Sb₃TlPbS₂ (0001) (R3̄m) | ML-r²SCAN+rVV10 | work function 3.9 eV
SrCdVO₉P₂ (100) (P2₁/c), from the bulk band edges | ML-hybrid DFT (HSE06) | ionization energy 7.9 eV
ReMgO₃ (R3c) | ML-DFT (r2SCAN) | bulk modulus 208 GPa
junction between AlP₀.₁₂₅Sb₀.₈₇₅ and Zn₀.₁₂₅Mg₀.₈₇₅Se, (001) orientation, at the in-plane lattice constant of InP | ML-HSE06 + spin-orbit coupling (remark: this method failed a lab check) | electron barrier from the first layer into the second -0.2 eV